A fitted model's guesses for possibly hypothetical materials (not first-principles results):

With ML-DFT-r2SCAN, we obtain for InAl2N3 (space group Cc, no. 9) a static permittivity of 9.3.

Calculations on GeSeS (space group I-42d) with ML-r2SCAN and r2SCAN+rVV10 yield a static permittivity of 8.2.